Machine-learning estimates for possibly hypothetical materials

ML-r²SCAN run on Ac2PH3 in C2/m, (20-1) surface finished: ionization energy = 4.12 eV